Estimated by a model fitted to DFT

[estimated HSE06] wurtzite GaN, complex of Ca at a Ga site and Si in place of one N atom: binding energy (positive if they attract) (Ca_Ga(-1) + Si_N(0) → Ca_Ga–Si_N(-1)) = 0.06 eV
[ML-HSE06] B1 MgO, lanthanum replacing a magnesium atom beside carbon at a magnesium site: binding energy of the complex formed via C_Mg(-3) + La_Mg(+1) + 2 e⁻ → C_Mg–La_Mg(-4) = 3.02 eV
[surrogate HSE06] alpha-quartz SiO2 (P3221), one Ga atom in place of a host O atom and one I atom in place of a host O atom on neighbouring sites: equilibrium binding energy at mid-gap = 1.64 eV
[surrogate HSE06] diamond-cubic Ge (Fd-3m), nearest-neighbor pair of a Zn atom occupying a Ge site and a Te atom occupying a Ge site: binding energy for Te_Ge(+2) + Zn_Ge(-2) → Te_Ge–Zn_Ge(0) = 1.45 eV
[ML-estimated HSE06] bixbyite In2O3, N at a site normally held by O next to the P-on-In substitution: complex binding energy for total charge +3 = 0.95 eV
[estimated HSE06] cuprite Cu2O, +1 state of interstitial As atoms: activation energy for migration = 0.66 eV
[estimated HSE06] β-Si3N4, substitutional Sn on the Si site and one As atom in place of a host N atom on neighbouring sites (remark: shallow levels aren't counted): 0/-2 transition level relative to the CBM (downward) = 1.8 eV
[estimated HSE06] zinc-blende GaP, one Be atom in place of a host Ga atom with one Se atom in place of a host P atom as its nearest neighbour: pair binding energy (Be_Ga(-1) + Se_P(+1) → Be_Ga–Se_P(0)) = 0.61 eV